crystal  space group  method  remark  predicted energy gap [eV]
Zn3GaAsTe3  I23  ML-HSE06  -  1.76
Bi2ZrO5  C2/c  ML-HSE06  -  3.37
Be3(BO3)2  Pnnm, #58  an ML model of an optimally tuned hybrid with spin-orbit coupling  -  10.36
HgInPS  R3m  ML-G0W0 with spin-orbit coupling  -  0.83
Rb3Sm5Mn3Se9S4  Cmcm, #63  ML-HSE06  4f levels left out  0.00
AgPt2S3  R-3m  ML-HSE06  -  1.07
BaV4O6  Cmcm, #63  ML-HSE06  -  0.53
Pt31MoS32  Imm2, #44  ML-evGW0  -  0.98
K3AsSeS3  Pnma, #62  ML-GW (G0W0 from r²SCAN)  -  4.03
Zr2ZnGe  P2_1/m, #11  ML-HSE06  -  0.00
Co4Ge3O12  Pnma, #62  ML-HSE06  -  3.59
PrFe2Sb2WO12  Pbcn, #60  ML-HSE06  4f levels left out  1.68
CuC5PO3NH6Cl2  P2_1/c, #14  ML-DD-r²SCANH with spin-orbit coupling  -  4.76
Ba3Ti2H2O6  R-3m, #166  ML-HSE06  -  4.31
MgCl2  P-3m1, #164  ML-DD-r²SCANH with spin-orbit coupling  -  9.21
LaMnSiO5  P-1, #2  ML-HSE06  -  2.99